# Values estimated by a neural network (not first-principles results)

[ML-r2SCAN+rVV10] amorphous Ca65C28H7 at 1.960 g/cm³ (remark: a learned potential made the glass): Young's modulus E = 29 GPa
[ML-r2SCAN+rVV10] a-Sn₂₉Ti₉P₂₂Se₄₀ (at.%) (remark: a learned potential made the glass): Young's modulus E = 31 GPa
[ML-r2SCAN] amorphous Zr82W15Cu3 (remark: a learned potential made the glass; the modulus is about 15% above a fully relaxed glass's): Young's modulus E = 70 GPa
[ML-r2SCAN+rVV10] amorphous Si50Co34Al16 oxide (remark: a learned potential made the glass): Young's modulus E = 72 GPa
[ML-r2SCAN] amorphous Ni65B35 (remark: a learned potential made the glass; the modulus is about 15% above a fully relaxed glass's): Young's modulus E = 160 GPa
[ML-r2SCAN+rVV10] a-Ta₂O₅–SnO₂–Ga₂O₃–Al₂O₃ (29.5 mol% Ta₂O₅, 45 mol% SnO₂, 14.7 mol% Ga₂O₃, 10.9 mol% Al₂O₃) (remark: a learned potential made the glass): Young's modulus E = 112 GPa
[ML-r2SCAN+rVV10] amorphous Zn83In17 oxide (remark: a learned potential made the glass): Young's modulus E = 93 GPa
[ML-r2SCAN+rVV10] a-Si₂₀Sb₁₃Se₆₇ (at.%) (remark: a learned potential made the glass): Young's modulus E = 14 GPa